| Compound | Theory | Remark | Contact angle (CA) [degrees] |
|---|---|---|---|
| Au(001) on LaAlO3(10−14) (rhombohedral perovskite structure) | ML-r2SCAN+rVV10 | this method failed a lab check | 110 |
| CuZn(110) on a CaMoO$_4$(001) substrate | ML-r2SCAN+rVV10 | this method failed a lab check | 135 |
| Re(0001) on Ti-ended Ti3AlC2(0001) (312 MAX structure) | ML-r2SCAN+rVV10 | this method failed a lab check | 53 |
| Ag(111) on a Mo-terminated MoC(0001) substrate | ML-r2SCAN+rVV10 | this method failed a lab check | 0 |
| Rh(001) on a Ni$_2$Si(210) substrate | ML-r2SCAN+rVV10 | this method failed a lab check | 58 |
| CoAl(110) on a Sr-terminated SrVO$_3$(001) substrate | ML-r2SCAN+rVV10 | this method failed a lab check | 125 |
| CuAu(101) on a VSi-terminated V$_3$Si(001) substrate | ML-r2SCAN+rVV10 | this method failed a lab check | 0 |
| Ag(001) on a Mo-terminated Mo$_3$Si(001) substrate | ML-r2SCAN+rVV10 | this method failed a lab check | 25 |
| In(101) on a MgCO$_3$(10$\bar{1}$4) substrate | ML-r2SCAN+rVV10 | this method failed a lab check | 113 |
| Bi(0001) on a NbO(110) substrate | ML-r2SCAN+rVV10 | this method failed a lab check | 0 |
| Cu$_3$Au(111) on a Mg-terminated KMgF$_3$(001) substrate | ML-r2SCAN+rVV10 | this method failed a lab check | 133 |
| Pb(111) on a Sr-terminated SrSnO$_3$(010) substrate | ML-r2SCAN+rVV10 | this method failed a lab check | 79 |
| Y(0001) on a Ta$_2$O$_5$(111) substrate | ML-r2SCAN+rVV10 | this method failed a lab check | 7 |
| In(101) on a SrMoO$_4$(112) substrate | ML-r2SCAN+rVV10 | this method failed a lab check | 100 |
| TiAl(101) on MgWO4(−111) (wolframite structure) | ML-r2SCAN+rVV10 | this method failed a lab check | 100 |
| V(110) on a LaInO$_3$(001) substrate | ML-r2SCAN+rVV10 | this method failed a lab check | 75 |